Neural-network predictions for possibly hypothetical materials (not calculations)

| Crystal | Symmetry | Functional | Width of hyperbolic range [eV] |
|---|---|---|---|
| Na4Co5In | P4/mmm | ML-r²SCAN | 0.055 |
| PdGa$_{3}$Al$_{2}$ | C2/m, monoclinic | ML-r²SCAN | 0.000 |
| Ir$_{3}$Al | I4/mmm, tetragonal | ML-r²SCAN | 0.000 |
| Sc$_{12}$Ga$_{15}$Ir$_{4}$Pt$_{5}$ | P6$_{3}$/mmc, hexagonal | ML-r²SCAN | 0.000 |
| Th$_{3}$Os$_{2}$Ga$_{2}$ | Immm, orthorhombic | ML-r²SCAN | 0.000 |
| NaScNi$_{2}$Si$_{4}$ | Amm2, orthorhombic | ML-r²SCAN | 0.000 |
| ZrNi$_{9}$As$_{2}$ | P4/mmm, tetragonal | ML-r²SCAN | 0.000 |
| Mg2PdGa2 | P4/mbm | ML-r²SCAN | 0.000 |
| Ba$_{3}$Nb$_{4}$Sn$_{2}$ | C2/m, monoclinic | ML-r²SCAN | 0.000 |
| Dy$_{3}$Ti$_{2}$Al$_{3}$Co | P1, triclinic | ML-r²SCAN | 0.000 |
| Sr$_{2}$Fe$_{3}$AuAs$_{4}$ | P-4m2, tetragonal | ML-r²SCAN | 0.000 |
| Zr$_{18}$AlIn$_{3}$SiPt$_{8}$ | P-3m1, trigonal | ML-r²SCAN | 0.000 |
| MgTi$_{2}$Si$_{2}$Sn$_{4}$Rh$_{6}$ | I4/mmm, tetragonal | ML-r²SCAN | 0.000 |
| Ni$_{4}$Se | P-42$_{1}$c, tetragonal | ML-r²SCAN | 0.000 |
| Sc$_{2}$Si$_{2}$IrRh$_{3}$ | Pmn2$_{1}$, orthorhombic | ML-r²SCAN | 0.000 |
| CaPt2Si2 | I4/mmm | ML-r²SCAN | 0.000 |
| SrNb$_{4}$Ge$_{6}$ | Fmmm, orthorhombic | ML-r²SCAN | 0.000 |
| Mg$_{3}$Sc$_{4}$V$_{3}$Zn$_{21}$Co$_{21}$ | Immm, orthorhombic | ML-r²SCAN | 0.000 |
| Sr$_{3}$Al$_{2}$Si$_{4}$ | C2/m, monoclinic | ML-r²SCAN+rVV10 | 0.000 |
| Ta$_{8}$FeCo$_{3}$Ge$_{4}$ | P-6m2, hexagonal | ML-r²SCAN | 0.000 |
| Y$_{2}$SbCu$_{3}$In$_{2}$ | P3m1, trigonal | ML-r²SCAN | 0.000 |
| Ba$_{2}$In$_{3}$Si | Pmm2, orthorhombic | ML-r²SCAN | 0.000 |
| Pd$_{2}$PO$_{6}$ | P4$_{2}$/mnm, tetragonal | ML-r²SCAN | 0.006 |
| ThMgAl$_{2}$Zn$_{8}$ | R3, rhombohedral | ML-r²SCAN | 0.000 |
| Zr$_{3}$Li$_{4}$Zn | P4/mmm, tetragonal | ML-r²SCAN | 0.000 |
| Ca$_{2}$Pt$_{2}$GaP$_{3}$ | Cm, monoclinic | ML-r²SCAN | 0.000 |
| PtRhAuZn | P4mm, tetragonal | ML-r²SCAN | 0.000 |
| CaTi4 | I4/mmm | ML-r²SCAN | 0.000 |
| BaRhSn4 | Pmma | ML-r²SCAN | 0.000 |
| YAg$_{6}$Al$_{2}$ | P4/mmm, tetragonal | ML-r²SCAN | 0.000 |
| CoAuP | P4/nmm, tetragonal | ML-r²SCAN | 0.000 |
| PdSnAs | R3 | ML-r²SCAN | 0.000 |